# Predictions of a model fitted to DFT (not simulated directly)

Formula, Space group, Theory, Ranganathan–Ostoja-Starzewski anisotropy index
tetragonal Mg11Sc3In3Au6, "P4/mmm, tetragonal", ML-r²SCAN, 1.30
orthorhombic MnPd4Ni, "Amm2, orthorhombic", ML-r²SCAN, 0.99
Ce6V7Re3Si3O21, Pbcm, ML-r2SCAN+U, 0.118
hexagonal YTi6O8, "P-62m, hexagonal", ML-r²SCAN, 0.158